These calculated values have been blurred a little, so none is exact

## hexagonal GaN, Ca on Ga's site next to Sc on Ga's site
approximate HSE06 results
E_B (neutral): 0.5 eV

## polar orthorhombic HfO2, nearest-neighbor pair of Y replacing a Hf atom and a Sc atom occupying a Hf site
approximate HSE06 results
remark: the host may rearrange around Sc_Hf–Y_Hf(+1); a lower state of Sc_Hf–Y_Hf(+1) may be missing; the host may rearrange around Sc_Hf(+1)
fixed-charge binding energy for Sc_Hf(+1) + Y_Hf(0) → Sc_Hf–Y_Hf(+1): 0.5 eV

## BN (P63/mmc), interstitial Fe atoms, q = 0, hexagonal, unpaired electrons: 2
approximate r2SCAN results
migration barrier (within the (0 0 1) plane): 0.64 eV

## α-quartz SiO2 (P3221), complex of Al on the Si sublattice and a single Mg atom replacing Si at nearest-neighbour separation
approximate HSE06 results
remark: Al_Si–Mg_Si(-3) may not be converged
position of the -2/-3 level above the VBM: 5.21 eV

## Ge-I, nearest-neighbour pair of substitutional Si on the Ge site and a vacancy left by a missing Ge atom
approximate HSE06 results
binding energy at E_F = the conduction band's bottom: -0.18 eV

## crystalline InGaZnO4, with Ga and Zn ordered in rows, single Ga atom replacing Zn and a vacancy left by a missing O atom side by side
approximate HSE06 results
energy gain upon Ga_Zn(+1) + v_O(0) → Ga_Zn–v_O(+1): -0.17 eV

## θ-Al2O3 (C2/m), F_O-Ga_Al pair
approximate HSE06 results
complex binding energy with E_F at mid-gap: 0.04 eV

## GaAs (F-43m), migration of interstitial Ge, zinc-blende, charge 0
approximate r2SCAN results
migration barrier (in all three dimensions): 0.85 eV

## 4H-silicon carbide, defect pair of a Cl substitutional on C and a vanadium substitutional on Si
approximate HSE06 results
transition level above valence band (+3/+2): 0.39 eV

## β-Ga2O3 (C2/m), C_O substitutional defect and Li on the Ga sublattice side by side
approximate HSE06 results
remark: C_O–Li_Ga(-2) has rearranged away from the named sites
binding energy (positive if they attract) (Fermi level at the conduction band's bottom): -0.91 eV

## Si (Fd-3m), Se hopping via vacancies, diamond-cubic, on Si's site, paired with a vacancy of Si, charge +1, unpaired electrons: 1
approximate r2SCAN results
remark: The lowest form's or the saddle's largest moves, in the smaller cell and then in HSE06, add up to over 0.8 Å, so HSE06's value is less sure
kinetic barrier to long-range diffusion (in all three dimensions): 2.18 eV

## monoclinic ZrO2, 0 state of the interstitial Zn atom
approximate HSE06 results
diffusion barrier (at least along [0 1 0]): 2.7 eV